Note: every value here is a machine-learned estimate of the named method's result; none was calculated or measured. Some random noise has been added.

In the surrogate r2SCAN+rVV10 description of Cr(110)/TaN(110) (rock salt type) with 7.3 B atoms per square nanometre between film and substrate (remark: this method has passed no lab check, and failed one on pairs that react), the relaxed adhesion energy (work per area to split the interface, minimized over which surface keeps the impurity) is 4.0 J/m^2.
With exchange and correlation described by surrogate HSE, the interstitial trapping energy (energy before capture minus energy after, neutral charge states throughout) for Ta at an interstitial site trapped by a vacant site bordered by three Al in substitutional positions in diamond cubic silicon (Fd-3m, no. 227) is 2.1 eV.
What does surrogate r²SCAN give for the segregation energy (dopant energy at the best interface site minus that inside the semiconductor) of the H_i defect in the interfacial region of Fe (bcc)/Ge(110) (remark: an idealized interface)? -1.8 eV.
The surrogate r2SCAN+rVV10 number for the work of separation (relaxed, with the impurity staying on whichever surface gives the lower energy) of the Sn(100)/Ta-terminated ε-Fe2N-structured Ta<sub>2</sub>N(0001) junction incorporating S at a dose of 1.1e15 cm^-2 (remark: this method has passed no lab check, and failed one on pairs that react) is 0.6 J/m^2.
With the surrogate r2SCAN+rVV10 functional, the relaxed adhesion energy (work per area to split the interface, minimized over which surface keeps the impurity) for the TiN(001)/Mo-terminated A15-structured Mo<sub>3</sub>Si(110) interface after the addition of 7.9 atoms/nm² of N (remark: this method has passed no lab check, and failed one on pairs that react) works out to 1.92 J/m^2.
